Machine-learning estimates, not calculations

Within ML-r²SCAN+rVV10, P63/mmc Co(10-11) on Fd-3m YIr2(111) is found to have a work of separation W_sep of 3.58 J/m². Within ML-r²SCAN+rVV10, the Y2BiO2 (101)/LiTl (110) interface is found to have a work of separation W_sep of 1.04 J/m². Within ML-r²SCAN+rVV10, the holmium monosulfide (100)/NbRu (110) interface is found to have a work of separation W_sep of 2.39 J/m². Within ML-r²SCAN+rVV10, the scandium diboride (11-20)/ruthenium (0001) interface is found to have a work of separation W_sep of 4.56 J/m². Within ML-r²SCAN+rVV10, the potassium magnesium hydride (110)/ZrGeTe4 (010) interface is found to have a work of separation W_sep of 0.54 J/m². Within ML-r²SCAN+rVV10, the Zr5Ge3 (10-10)/Co2FeSi (110) interface is found to have a work of separation W_sep of 3.9 J/m². Within ML-r²SCAN+rVV10, the lanthanum nitride (100)/ε-GaSe (0001) interface is found to have a work of separation W_sep of 0.48 J/m². Within ML-r²SCAN+rVV10, the V2MoO8 (010)/bismuth oxide (10-1) interface is found to have a work of separation W_sep of 0.42 J/m². the aluminum diboride (10-11)/Ti6O (0001) interface was studied in ML-r²SCAN+rVV10, where its work of separation W_sep equals 4.68 J/m². Within ML-r²SCAN+rVV10, the chromium disilicide (10-10)/Cu2HgGeS4 (110) interface is found to have a work of separation W_sep of 2.1 J/m². Within ML-r²SCAN+rVV10, the ZrIr3 (100)/Pt2Si3 (10-10) interface is found to have a work of separation W_sep of 4.7 J/m². Within ML-r²SCAN+rVV10, I41md NbAs(103) on Fm-3m Pb(100) is found to have a work of separation W_sep of 1.05 J/m². the Co2MnGa (110)/iridium oxide (100) interface was studied in ML-r²SCAN+rVV10, where its work of separation W_sep equals 3.66 J/m². Within ML-r²SCAN+rVV10, the CuPd (110)–cubic perovskite-type SrVO3 (110) interface (remark: this method has passed no lab check, and failed one on pairs that react) is found to have a work of separation W_sep of 1.29 J/m². Within ML-r²SCAN+rVV10, the rhodium (111)–titanium dioxide (001) (anatase type) interface (remark: this method failed a lab check: a work of adhesion's change between two substrates) is found to have a work of separation W_sep of 1.51 J/m². the platinum manganese (001)/SrTiN2 (001) interface was studied in ML-r²SCAN+rVV10 (remark: this method failed a lab check: work of separation), where its work of separation W_sep equals 1.64 J/m². Within ML-r²SCAN+rVV10, the cobalt monoboride (110)/triiron aluminide (100) interface is found to have a work of separation W_sep of 4.97 J/m². Within ML-r²SCAN+rVV10, P63/m Nb3S4(10-10) on P6/mmm YGa2(10-11) is found to have a work of separation W_sep of 1.53 J/m². the silicon (111)/Ca2AsI (0001) interface was studied in ML-r²SCAN+rVV10, where its work of separation W_sep equals 0.69 J/m². the ZrMo2 (111)/tin telluride (100) interface was studied in ML-r²SCAN+rVV10 (remark: this method failed a lab check: work of separation), where its work of separation W_sep equals 2.96 J/m². the TiPtSn (110)/magnesium hydride (100) interface was studied in ML-r²SCAN+rVV10, where its work of separation W_sep equals 1.71 J/m². Within ML-r²SCAN+rVV10, Pm-3m TaIr3(110) on Pnma SrHfO3(010) (remark: this method failed a lab check: work of separation) is found to have a work of separation W_sep of 2.61 J/m². the tantalum monoboride (111)/Ta3AlC2 (0001) interface was studied in ML-r²SCAN+rVV10, where its work of separation W_sep equals 5.6 J/m². Within ML-r²SCAN+rVV10, the Pd13Te3 (100)/ZrIr3 (100) interface is found to have a work of separation W_sep of 4.12 J/m².